formula, space group, method, D_calc [g/cm^3]
ScMo₂O₇Cl, #13, ML-r2SCAN, 3.92
GdV₃O₉, #11, ML-r2SCAN, 4.33